Estimated by a model fitted to DFT

orthorhombic SrBi2Ta2O9(110) covered by hexagonal NbAu2(10-11)
functional: ML-predicted r2SCAN+rVV10
remark: this method failed a lab check: work of separation
work of separation: 1.6 J m⁻²

C40 TaGe2(0001) covered by orthorhombic Ni3B(010)
functional: ML-predicted r2SCAN+rVV10
work of separation: 4.7 J m⁻²